Properties predicted by machine learning (not simulated directly).

Calculations on SrZn3Sn4O12 (Im-3) (at 300 K) with ML-r2SCAN meta-GGA yield a percentage of lattice thermal conductivity from wave-like tunnelling of 11.8.

Calculations on Y₆AsP₂Te₃ (C2/m) with ML-r2SCAN+rVV10 yield an unscreened Drude plasma energy of 3.36 eV.

Calculations on Rb₂Ge₃Br₈ (C2/m) with ML-r2SCAN+rVV10 shifted to the HSE06 gap yield a direct absorption coefficient at 589 nm of 0.0 per μm.

Calculations on Fr3Rb3SrBr8 (R-3m) with ML-HSE06 hybrid DFT yield a predicted Eg (direct) of 5.23 eV.

Calculations on Sr₃PdZn₂ (P4/mmm) with ML-r2SCAN meta-GGA yield an imaginary dielectric function ε2 (interband only) at 1.25 eV of 12.4.

With ML-r2SCAN meta-GGA, we obtain for K2AgO(ClO3) (Pca21) a net spin moment of 0.000 Bohr magnetons per atom.

With ML-r2SCAN meta-GGA, we obtain for CsLi2ZrF8 (P2/m) a DOS effective mass md* of the conduction band of 13.0 mₑ.

Calculations on Ti₂Pt₅Ru (Amm2) with ML-r2SCAN meta-GGA yield a smallest principal Drude plasma energy ħω_p of 2.90 eV.

With ML-r2SCAN+rVV10, we obtain for NiCuSn4 (P2/m) a product of electrical resistivity ρ and carrier mean free path λ of 11.8 ×10⁻¹⁶ Ω m².

With ML-r2SCAN meta-GGA, we obtain for MnPt14Cu (R3) a max. plasma freq. of 4.69 eV.

With ML-r2SCAN meta-GGA, we obtain for Y₂PuNi₄Ge₅ (P6̄m2) a site magnetic moment (max.) of 4.4 μ_B.

Calculations on CeAs₅O₁₄ (P1) with ML-r2SCAN+U yield an energy separation to the next valence band of the same spin of 1.415 eV.

Calculations on Y₂Sc₃Hg₅SbAu₆ (C2/m) with ML-r2SCAN meta-GGA yield a reflectance at 650 nm of 58.1 %.

Calculations on BaCdCuO₃ (I4/m) with ML-r2SCAN+U yield a largest sphere-integrated spin magnetic moment of 0.60 μ_B.

With ML-r2SCAN+rVV10, we obtain for Au2RuIrAl2 (P-4m2) an imaginary dielectric function ε2 (interband only) at 0.5 eV of 36.2.

Calculations on BaLaIn (P4/nmm) with ML-r2SCAN meta-GGA yield a V/N of 41.0 Å^3/atom.

With ML-r2SCAN+rVV10 and r2SCAN, we obtain for ordered In₀.₂₅Al₀.₇₅Sb (P4̄3m) a strongest infrared line wavenumber of 306 cm^-1.

With ML-r2SCAN meta-GGA, we obtain for Cu₃TeF₂ (Imm2) a minimum plasma frequency of 1.00 eV.

With ML-r2SCAN+rVV10 with HSE06 band edges, we obtain for the HoTl(110) [Pm3̄m]/C(100) [Fd3̄m] interface (remark: this method failed a lab check; 4f levels left out) a hole injection barrier of 0.98 eV.

Calculations on Sr₂InN (P6₃/mmc) with ML-r2SCAN meta-GGA yield a quasi-static Q_LSPR (−ε1/ε2) at 633 nm of 0.20.

With ML-r2SCAN+rVV10 with HSE06 band edges, we obtain for Fm-3m ThSe(100) on I-42d SiO2(001) (remark: this method failed a lab check) a hole injection barrier of 5.45 eV.

With ML-r2SCAN+U, we obtain for SiMgO₄ (P2₁/c) a longitudinal wave speed cL of 8.28 km s⁻¹.

With ML-r2SCAN with HSE06 band edges, we obtain for the Nᵢ defect in AuLaN₂ (R3m) (remark: further charges may be stable) a (−1/0) charge transition level below the CBM of 0.71 eV.

Calculations on ZnSr2BiO5 (Immm) with ML-r2SCAN meta-GGA yield a cohesive energy (E_coh) of 4.41 eV/atom.

Calculations on Lu₂ScInTeSe₄ (P2₁/c) with ML-r2SCAN shifted to the HSE06 gap yield a long-wavelength refractive-index anisotropy of 0.166.

With ML-r2SCAN meta-GGA, we obtain for Ag₃Te₄ (C2/m) a quasi-static Q_LSPR (−ε1/ε2) at 633 nm of 0.78.

Calculations on Y₄ScInGa₂ (P3̄m1) with ML-r2SCAN meta-GGA yield a dip position in the reflection spectrum of 488 nm.

Calculations on Sc₃Rh₂Ca (P4₁2₁2) with ML-r2SCAN meta-GGA yield a stiffness coefficient c13 of 59 GPa.

With ML-r2SCAN+U shifted to the HSE06 gap, we obtain for BeAlTiO₄ (Pnma) an optical absorption edge at 1 μm⁻¹ (direct transitions only) of 2.81 eV.

With ML-r2SCAN+rVV10, we obtain for Y₃GeSb (Cmcm) a density of states at the Fermi energy of 0.602 per eV per atom.

With ML-r2SCAN meta-GGA, we obtain for ZnCuH₃O₃F (P2₁) a CB1–CB2 separation within the CBM spin channel of 0.04 eV.

Calculations on K₃Ge₂Br₇ (I4/mmm) with ML-r2SCAN+rVV10 yield an effective mass of holes in the a–b plane of 0.096 mₑ.